Estimates, from a fitted model

Columns: ML-estimated forbidden gap [electronvolts]; ML-estimated thermal conductivity λ [W/m·K]; ML-estimated formation enthalpy [eV/at.]; ML-estimated bulk modulus [GPa]
Nd8Ti3S9O13 is 1.92 2.0 -2.96 96
CsCo0.97Pd0.03Cl3 is 3.16 0.9 -1.60 19.2
TeCl2 is 2.32 1.2 -0.51 14.9
In0.82Ga0.18P is 1.60 14 -0.38 71
BiOCl0.4Br0.6 is 2.84 1.0 -1.29 48.3
Ba4CaSn2As4Se13 is 1.45 0.47 -1.09 28.7
Pb6PSe5Cl [F-43m] is 0.68 0.52 -0.50 40.8
Eu3Sc3Ag3Pd2S11 is 1.31 1.0 -1.51 69
Li2NiGe3S8 is 2.20 1.8 -0.70 34.2
CaScSi4N7 is 4.61 7.0 -1.50 195
Li1.8K0.2Ti3O7 is 3.49 2.8 -3.09 118
SbSi6O8Cl5 is 4.81 2.5 -2.25 16.6
CrSbO3 is 1.98 3.2 -1.89 106
Ge2Sb2S4Se is 1.51 0.8 -0.33 32.4
K2Ag3TaS5 is 2.35 0.43 -0.86 24.6
BaF2Fe2O3 is 2.26 4.0 -2.55 89
Zr2ON2 is 2.89 9 -2.43 209
YbNaTe2 is 1.47 1.3 -1.42 35.6
DyAl0.3Mn0.7O3 is 1.73 2.4 -3.22 184
MgSnO3 [Pnma] is 4.46 9 -2.42 178
Rb0.98Cs0.02TbSe2 is 2.97 2.0 -1.98 38.9
Cs0.04Tl0.96Se is 0.84 0.41 -0.33 23.8
As0.75P0.25Br3O is 2.53 0.72 -0.68 10.0
Cd2Ag2SeO5 is 2.65 1.3 -0.93 79
CdB2Se4 is 2.86 2.5 -0.37 57
NaFe0.95Ga0.05O2 is 2.59 6.5 -1.83 93
Bi2Se2.96O0.04 is 0.33 1.0 -0.30 41.9
Fe1.95In0.05O3 is 2.18 9 -1.71 207
HN2Pb2 is 1.34 3.1 0.23 30.1
Y0.97Eu0.03Li3O3 is 5.70 4.2 -2.79 97
SrHo2NiO5 is 2.56 2.5 -3.12 143
CsAl0.1W1.9O6 is 3.12 1.9 -2.30 86